Estimates for ideal, clean interfaces

According to ML-predicted r2SCAN+rVV10, Po(100) grown on In(101) has a separation work of 0.74 J m⁻². At the ML-predicted r2SCAN+rVV10 level, OsAl2(001) grown on Ca2Si(100) shows a separation work of 1.26 J m⁻². According to ML-predicted r2SCAN+rVV10, VN(100) grown on Ni3Se2(01-12) has a separation work of 0.64 J m⁻². According to ML-predicted r2SCAN+rVV10, Fd-3m Bi2Ir2O7(100) on I4/mmm In(110) has a separation work of 2.2 J m⁻². At the ML-predicted r2SCAN+rVV10 level, Cr(110) on top of diamond-type C(001) (remark: this method failed its lab check) shows an ideal work of separation (W_sep) of 3.88 J m⁻². At the ML-predicted r2SCAN+rVV10 level, LaS(100) grown on cubic TaN(100) shows a separation work of 1.13 J m⁻². According to ML-predicted r2SCAN+rVV10, Pd7Se2(001) grown on CuBSe2(101) (remark: this method failed a lab check: work of separation) has a separation work of 1.57 J m⁻². According to ML-predicted r2SCAN+rVV10, Ta(110) on SrO(110) (rock salt structure) (remark: this method failed a lab check: a work of adhesion's change between two substrates) has an ideal work of separation (W_sep) of 2.26 J m⁻². At the ML-predicted r2SCAN+rVV10 level, Re(0001) on top of Ti2N(111) (remark: this method has passed no lab check, and failed one on pairs that react) shows an ideal work of separation (W_sep) of 3.95 J m⁻². At the ML-predicted r2SCAN+rVV10 level, Sr(111) on Ta2C(01−12) (anti-CdI2 structure) (remark: this method has passed no lab check, and failed one on pairs that react) shows an ideal work of separation (W_sep) of 2.01 J m⁻². According to ML-predicted r2SCAN+rVV10, TiN(001) on top of CdF2(111) (remark: this method failed a lab check: a work of adhesion's change between two substrates) has an ideal work of separation (W_sep) of 1.13 J m⁻². According to ML-predicted r2SCAN+rVV10, Pmmn Cu3Ge(001) on I-42d ZnCN2(110) (remark: this method failed a lab check: work of separation) has a separation work of 0.73 J m⁻². At the ML-predicted r2SCAN+rVV10 level, Fm-3m Fe3Al(100) on Pm-3m HoTl(110) shows a separation work of 2.84 J m⁻². At the ML-predicted r2SCAN+rVV10 level, hexagonal La(0001) grown on Pa(110) shows a separation work of 2.52 J m⁻². According to ML-predicted r2SCAN+rVV10, NbSb2(001) grown on YZn(100) has a separation work of 2.63 J m⁻². According to ML-predicted r2SCAN+rVV10, Fe2B(101) grown on NiTe2(0001) has a separation work of 1.84 J m⁻².